Estimates from a network trained on simulations for real and hypothetical materials (not calculations):

With ML-r²SCAN, we obtain for Sn2Al9Mg6Ca2 (No. 12) an imaginary part of the interband dielectric function at 0.75 eV of 90.
Calculations on AlIn2Ag5 (No. 164) with ML-r²SCAN yield an imaginary part of the interband dielectric function at 0.75 eV of 43.
Calculations on SrMnZnP (P4/nmm) with ML-r2SCAN+rVV10 yield an imaginary part of the interband dielectric function at 0.75 eV of 28.
Calculations on Ta2WNi (P4/mmm) with ML-r²SCAN yield an imaginary part of the interband dielectric function at 0.75 eV of 47.
Calculations on GaInMn2TbF (No. 2) with ML-r²SCAN yield an imaginary part of the interband dielectric function at 0.75 eV of 30.
Calculations on GaCu2Pd2 (No. 65) with ML-r²SCAN yield an imaginary part of the interband dielectric function at 0.75 eV of 40.
With ML-r²SCAN, we obtain for In3Y2Mg4 (No. 12) an imaginary part of the interband dielectric function at 0.75 eV of 45.
Calculations on MgTi2Ga7Fe9Rh3 (C2/m) with ML-r²SCAN yield an imaginary part of the interband dielectric function at 0.75 eV of 47.
Calculations on Al2Ni4ScLa (No. 187) with ML-r²SCAN yield an imaginary part of the interband dielectric function at 0.75 eV of 41.
With ML-r²SCAN, we obtain for SnCo4Hf (No. 216) an imaginary part of the interband dielectric function at 0.75 eV of 36.
With ML-r²SCAN, we obtain for CaY4Ni2Bi (I4/mcm) an imaginary part of the interband dielectric function at 0.75 eV of 39.
Calculations on Pt3Zr (No. 71) with ML-r²SCAN yield an imaginary part of the interband dielectric function at 0.75 eV of 27.